Crystal	Space group	Theory	ΔE$_{f}$ [eV per atom]
Ba$_{3}$In$_{2}$Ga$_{3}$	P6$_{3}$/mmc	ML-DFT (r2SCAN)	-0.53
Fe$_{2}$F$_{7}$	Imma	ML-r2SCAN+U	-2.31
La$_{2}$Au$_{3}$Zn$_{4}$Al	P$\bar{4}$m2	ML-DFT (r2SCAN)	-0.59
BeHf$_{3}$Si$_{4}$	Pmm2	ML-DFT (r2SCAN)	-0.66